# Predictions of a model fitted to DFT for known or invented materials

When a-Sb0.65As0.21Ge0.14 is calculated with an ML model of a learned potential, the density is 5.6 g/cm³.
We ran ML-DD-RSH-CAM on Se on Cd's site in CdMg3Se4 in P-4m2 (remark: further charges may be stable) and found that its transition level above valence band (+1/0) is 1.1 eV.
We ran ML-DFT-r2SCAN on Ti2V3SiAg3O15 in #15 and found that its mean electron effective mass is 2.7 electron masses.
We ran ML-DFT-r2SCAN on NiInGe in #26 and found that its formation energy is -0.1 eV per atom.
We ran ML-r2SCAN+rVV10 with HSE06 band edges on Ti2CCl2/WSSe monolayer (Se side down) (remark: this method failed a lab check) and found that its electron barrier is 1.5 eV.
When a B atom occupying a Si lattice site in Al2Ca4Si2O11 in #5 is calculated with ML-DFT-HSE06 (remark: further charges may be stable), the transition level above valence band (0/-1) is 1.0 eV.
When GaSb/In0.5Al0.5P0.3125Sb0.6875 on In0.25Ga0.75As(001) is calculated with ML-HSE06 + SOC (remark: this method failed a lab check), the hole barrier from the first layer into the second is 0.4 eV.
When MoCuNp6Mg2BaS5 in #12 is calculated with ML-r2SCAN+rVV10, the shear modulus is 37 GPa.
When Cr3Ge/GaN (000-1) is calculated with ML-r2SCAN with HSE06 band edges (remark: this method failed a lab check), the electron barrier is 0.9 eV.
We ran ML-r2SCAN+rVV10 on SnCaSe2 in #129 (remark: without LO-TO splitting) and found that its highest zone-center phonon frequency is 205 cm⁻¹.
When In on Cd's site in BeCdSi2P4 in I-4 is calculated with ML-DFT-HSE06 (remark: further charges may be stable), the transition level above valence band (+1/0) is 2.0 eV.
When AgPd5 in #65 is calculated with ML-DFT-r2SCAN, the plasma energy in r2SCAN is 5.5 eV.
We ran ML-DFT-r2SCAN on the (110) Ga2Y6O surface in #225 and found that its work function is 3.0 eV.
We ran ML-DFT-r2SCAN on a-ZrTiOx (Zr:Ti = 75:25) (remark: a learned potential made the glass) and found that its static dielectric constant is 25.
When Co6Ga15Mn2Ho3Y3 in #59 is calculated with ML-r2SCAN, quasi-harmonic to first order, the mean linear thermal expansion at 300 K by r2SCAN is 13 10⁻⁶/K.
We ran an ML model of a dielectric-dependent hybrid + SOC on the La0.5Y0.5ScO3/PbZr0.25Ti0.75O3 heterojunction, pseudomorphic on SrTiO3(001) (remark: this method failed a lab check) and found that its hole barrier from the first layer into the second is -1.0 eV.
We ran ML-r2SCAN+rVV10 with HSE06 band edges on an Ag (111)/RbNdSe2 (10-14) Schottky contact, coincidence cell 2 (remark: this method failed a lab check; 4f levels left out) and found that its electron barrier is 0.7 eV.
We ran ML-r2SCAN+rVV10 with HSE06 band edges on a Ta2GaC (0001)/HgF2 (111) Schottky contact (remark: this method failed a lab check) and found that its electron barrier is -0.2 eV.
We ran ML-DFT-r2SCAN on Sn4GaPt3Y2 in #115 and found that its plasma frequency is 4.2 eV.
When SnHg2S3 in #5 is calculated with ML-DFT-r2SCAN, the predicted band gap is 1.7 eV.
We ran ML-r2SCAN+rVV10 on amorphous Ge92Si8 oxynitride with 50% N (remark: a learned potential made the glass) and found that its Young's modulus is 104 GPa.
When VGaO4·H2O in #15 is calculated with ML-DFT-HSE06, the predicted band gap is 4.8 eV.
We ran ML-r2SCAN+rVV10 with HSE06 band edges on P4/nmm Bi2OS2(001) on P21/c TaON(100) and found that its valence offset (film less substrate) is 1.6 eV.
When monolayer MoSSe (Se side down) on Pb(100) is calculated with ML-r2SCAN+rVV10, the unrelaxed work of separation is 0.4 J/m².